We take the ML-estimated static dielectric constant of Sm2CdO4 to be 21.5.
Figure 3. Structure of K6CuTe2Br16, whose ML-estimated static dielectric constant ε(0) is 7.3.
At ambient conditions the ML-estimated relative permittivity of Ba0.8Sr1.2EuNbO6 is 52.
- Zr2MnPb2C2O12: ML-estimated static dielectric constant ~ 21.4
Ba8Nb3GaO17 possesses an ML-estimated static permittivity of 10.5.
A: ScI2S6 has an ML-estimated relative permittivity of 8.3.